A fitted model's guesses for materials that may not exist (not simulated directly).

KAgH₄ [#140], (2 1 1) face, from the bulk band edges
functional: ML-r2SCAN
VBM depth below vacuum: 5.18 eV

glassy 29Al₂O₃–36.1SiO₂–34.8CaO (mol%)
functional: ML-HSE06
remark: a learned potential made the glass
estimated electronic band gap taking tail states into account: 5.34 eV

BaCu₂VO₅ [#19], (1 1 0) face, from the bulk band edges
functional: ML-r2SCAN
VBM depth below vacuum: 4.51 eV

interface between CoAl (110) and BaO-terminated cubic perovskite-structured BaTiO₃ (001)
functional: ML-r2SCAN+rVV10 with HSE06 band edges
n-type Schottky barrier height: 1.60 eV

Al₀.₁₈₇₅Ga₀.₈₁₂₅As₀.₅₆₂₅Sb₀.₄₃₇₅/InAlP (In fraction 0.375) heterostructure, strained to GaAs (001)
functional: ML-HSE06 + spin-orbit coupling
remark: this method failed a lab check
valence band offset of Al₀.₁₈₇₅Ga₀.₈₁₂₅As₀.₅₆₂₅Sb₀.₄₃₇₅ with respect to In₀.₃₇₅Al₀.₆₂₅P: 1.33 eV

Tl₄VAs₃O₁₆ [#164]
functional: ML-r2SCAN+rVV10
bulk modulus B0: 100 GPa

O in Ag at 900 K
functional: ML-r2SCAN
grain boundary segregation free energy: -0.32 eV

NiCO3 [R-3c], (10-14) surface
functional: ML-r2SCAN
VBM depth below vacuum: 6.73 eV

ScNb₄Co₇Si₃Rh [#131]
functional: ML-r2SCAN
shear modulus: 95 GPa

Zn₂Sn(BO₃)₂ [#14]
functional: ML-r2SCAN
effective hole mass: 3.3 m0

Cs₄In₃SbS₈ [#166]
functional: ML-r2SCAN
effective hole mass: 1.35 m0

glassy 56.2Al₂O₃–43.8SiO₂ (mol%)
functional: ML-r2SCAN with HSE06's shift
remark: a learned potential made the glass; this method failed a lab check
estimated optical gap E_opt from Tauc extrapolation: 5.92 eV

TiNbMoV [#216]
functional: ML-r2SCAN
plasma frequency ωp: 4.28 eV

interface between Pb (001) and cubic perovskite-structured KTaO₃ (110)
functional: ML-r2SCAN+rVV10 with HSE06 band edges
n-type Schottky barrier height: -0.48 eV

Sn3Te2P [I4/mmm]
functional: ML-r2SCAN
estimated energy gap: 0.00 eV

3C-SiC–a-La₀.₇Ga₀.₃O₁.₅ interface
functional: ML-r2SCAN with hybrid band edges
remark: a learned potential made the glass; this method failed a lab check
ΔEc (barrier for electrons): 2.64 eV